Estimates from a network trained on simulations

[ML-r2SCAN+rVV10 with HSE06 band edges] film of cubic Laves phase LuIr2(100) on tetragonal LaOF(001) (remark: this method failed a lab check): electron barrier = 3.01 eV
[ML-r2SCAN+rVV10 with HSE06 band edges] Fm-3m Ag(111) on Pa-3 MgSe2(100) (remark: this method failed a lab check): electron barrier = 1.44 eV